Properties predicted by machine learning for known or invented materials (not simulated directly)

1. LaRh2In4 (I4/mmm): ML-r²SCAN Poisson's ratio 0.308